| Compound | Symmetry | Case | Method | Remark | Result |
|---|---|---|---|---|---|
| Hf6Zn2N | Pmm2 | - | ML-DFT (r2SCAN) | - | plasma frequency 2.95 eV |
| Sc2Si2O7 | Fd-3m | - | ML-DFT (r2SCAN) | without LO-TO splitting | highest zone-center phonon frequency 870 cm⁻¹ |
| NaZn$_{2}$Ga$_{2}$SbS$_{7}$ | No. 2 | Ga-site In | ML-r2SCAN+rVV10 with HSE06 band edges | further charges may be stable | transition level above valence band (+1/0) 0.31 eV |
| SrCo2(AsO4)2 | P-3 | - | ML-r2SCAN+U and HSE06 | - | static dielectric constant 7.9 |
| Pa$_{0.9}$Hf$_{0.1}$O$_{2.45}$ in contact with monolayer WS$_{2}$ | - | - | ML-r2SCAN with hybrid band edges | a learned potential made the glass; this method failed a lab check | electron barrier 0.85 eV |
| β-(In$_{x}$Ga$_{1-x}$)$_{2}$O$_{3}$ (x = 0.125)–β-(Al$_{x}$Ga$_{1-x}$)$_{2}$O$_{3}$ (x = 0.375) heterointerface, coherently strained to ($\bar{2}$01)-oriented β-Al$_{0.5}$Ga$_{1.5}$O$_{3}$ | - | - | an ML model of a dielectric-dependent hybrid with spin–orbit coupling | this method failed a lab check | electron barrier from the first layer into the second 0.68 eV |
| SrAs | No. 189 | - | ML-HSE06 with spin–orbit coupling | - | hole mass 0.56 m_e |
| Zn$_{x}$Cd$_{1-x}$Se (x = 0.5625)–Zn$_{0.375}$Mg$_{0.625}$Se$_{0.875}$Te$_{0.125}$ heterointerface, coherently strained to (001)-oriented Zn$_{0.625}$Cd$_{0.375}$Se | - | - | ML-HSE06 with spin–orbit coupling | this method failed a lab check | hole barrier from the first layer into the second 0.19 eV |
| ordered Ba$_{0.5}$Sr$_{0.5}$Si$_{2}$ | No. 62 | - | ML-DFT (r2SCAN) | - | hole mass 0.65 m_e |
| La$_{4}$Fe | No. 43 | Fe–La antisite pair, charge: 0 | ML-DFT (r2SCAN) | - | energy to exchange two nearby atoms 2.65 eV |
| V$_{2}$Pt | No. 139 | - | ML-DFT (r2SCAN) | - | bulk modulus 206 GPa |
| Ag$_{6}$Au$_{5}$ | No. 12 | - | ML-DFT (PBEsol) | - | shear modulus 32.8 GPa |